Approximate values: calculated results with some random noise added.

The approximate r2SCAN data give the unrelaxed work of separation for Ag3Ta on amorphous HfO2 (remark: a learned potential made the glass) as about 1.2 J/m².
For F on O's site next to Ga on In's site in bixbyite In2O3 (Ia-3), the lowest energy found at a separation of 3.83 Å relative to the nearest-neighbor pair (charge state +1) at the approximate r2SCAN level of theory is 0.4 eV.
The approximate r2SCAN value of the energy of the highest saddle point for an impurity jump for Va_Ta-mediated Sn_Ta diffusion in bcc Ta is 0.93 eV.
With approximate HSE06, the E_seg (from bulk Ge) for Na as an interstitial at the interface of Ge on Si(110) (1.59×10¹⁴ per cm²) is about 0.09 eV.
System: Va_Ti in anatase TiO2 (remark: the host may rearrange around v_Ti(0)); functional: approximate r2SCAN; metastable (0/-1) thermodynamic transition level above the valence band edge: about 1.50 eV.
The bulk-to-interface segregation energy ΔE_seg (GaAs bulk reference) for the In0.25Ga0.75As/GaAs(001) heterojunction with an interfacial N_As defect (1.56×10¹⁴ per cm²), according to approximate HSE06, is about -0.19 eV.
Density functional theory with approximate r2SCAN puts the partitioning energy (bulk Al0.25Ga0.75As minus bulk GaAs) for substitutional Si on the Al or Ga site at the Al0.25Ga0.75As/GaAs(001) heterointerface (1.56×10¹⁴ per cm²) at 0.1 eV.
Applied to Cu(100) (Fm-3m) deposited on NdScO3(101) (Pnma) (remark: this method failed a lab check: work of separation), approximate r²SCAN+rVV10 gives the W_sep as about 1.6 J/m².
Approximate r²SCAN+rVV10 with HSE06 band edges predicts the valence band offset of PtS2 with respect to WSTe for WSTe on PtS2 (remark: unreliable, as it has next to no gap; this method failed a lab check: barrier for holes) to be about -2.47 eV.
When largely disordered La3Cr on an a-ZrO2 substrate, with 2 O/nm² at the interface (remark: a learned potential made the glass) is treated with approximate r2SCAN, the unrelaxed work of separation is 4.37 J/m².
In the case of C on O's site next to In on Ga's site in β-Ga2O3 (C2/m), the lowest energy found at a separation of 3.64 Å relative to the nearest-neighbor pair (charge state -2) from approximate r2SCAN is -0.10 eV.
The approximate r2SCAN result for the (0 1 0) in-plane migration barrier (upper bound) of Pd_i migration in ordered ferroelectric Hf0.5Zr0.5O2 (net charge 0) is 1.1 eV.
Approximate r²SCAN (VASP, relaxed) energy of segregation from the bulk for the In-on-Si substitution with 3 Ti, 2 Ge and 1 Si neighbours at the a-Ti0.62(Si,Ge)0.38-on-Si0.5Ge0.5 contact (layer 1, site 1, sample 3): -1.07 eV.
Evaluating the conduction band offset of SnS with respect to PdSe2 for SnS/PdSe2 bilayer with approximate r²SCAN+rVV10 with HSE06 band edges gives about 0.70 eV.
Evaluating the valence band offset of Hg0.3125Mg0.6875S0.75Se0.1875Te0.0625 with respect to Hg0.1875Cd0.8125S0.6875Se0.3125 for Hg0.3125Mg0.6875S0.75Se0.1875Te0.0625/Hg0.1875Cd0.8125S0.6875Se0.3125 on InP(001) with approximate HSE06 with spin–orbit coupling gives 0.07 eV.
Estimated hole Schottky barrier for β-Ga2O3(001) with an AuGa overlayer (remark: this method failed its lab check) (approximate r²SCAN with HSE06 band edges): 3.55 eV.
We report the approximate PBE0 (+1/0) thermodynamic transition level above the valence band edge for N on O's site next to interstitial H in MgO (Fm-3m) as about 1.35 eV.
The table lists the approximate r²SCAN+rVV10 with HSE06 band edges conduction band offset of GeH with respect to Mo0.75W0.25Te2 for GeH/Mo0.75W0.25Te2 bilayer as about 0.39 eV.
